# Neural-network predictions for materials that may not exist

Within an ML model of a learned potential, amorphous Si10Te8Ge82 is found to have a mass density of 4.81 g cm⁻³.
Within an ML model of a learned potential, a-Se<sub>83</sub>Ga<sub>11</sub>Sb<sub>6</sub> is found to have a mass density of 4.44 g cm⁻³.
a-Se<sub>50</sub>Ga<sub>33</sub>Si<sub>17</sub> was studied in an ML model of a learned potential, where its mass density equals 4.14 g cm⁻³.
amorphous Al40Sb38Sc22 oxide was studied in an ML model of a learned potential, where its mass density equals 3.98 g cm⁻³.
Within an ML model of a learned potential, a-Se<sub>52</sub>Ge<sub>27</sub>Te<sub>13</sub>Sb<sub>8</sub> is found to have a mass density of 4.58 g cm⁻³.
a-SiO<sub>2</sub>-Y<sub>2</sub>O<sub>3</sub> (31.6 mol% Y<sub>2</sub>O<sub>3</sub>, balance SiO<sub>2</sub>) was studied in an ML model of a learned potential, where its mass density equals 3.78 g cm⁻³.
a-Si<sub>0.58</sub>La<sub>0.42</sub>O<sub>1.39</sub>N<sub>0.27</sub> was studied in an ML model of a learned potential, where its mass density equals 4.38 g cm⁻³.
a-Ge<sub>31</sub>S<sub>27</sub>Te<sub>24</sub>Al<sub>11</sub>Ga<sub>7</sub> was studied in an ML model of a learned potential, where its mass density equals 4.25 g cm⁻³.
a-SiO<sub>2</sub>-MgO (27 mol% MgO, balance SiO<sub>2</sub>) was studied in an ML model of a learned potential, where its mass density equals 2.36 g cm⁻³.
Within an ML model of a learned potential, a-Se<sub>48</sub>S<sub>38</sub>Si<sub>14</sub> is found to have a mass density of 2.86 g cm⁻³.
Within an ML model of a learned potential, a-Al<sub>2</sub>O<sub>3</sub>-La<sub>2</sub>O<sub>3</sub>-Ta<sub>2</sub>O<sub>5</sub> (41 mol% La<sub>2</sub>O<sub>3</sub> and 6 mol% Ta<sub>2</sub>O<sub>5</sub>, balance Al<sub>2</sub>O<sub>3</sub>) is found to have a mass density of 4.91 g cm⁻³.
Within an ML model of a learned potential, amorphous Sb58Mg31La11 oxynitride with 36% N is found to have a mass density of 4.89 g cm⁻³.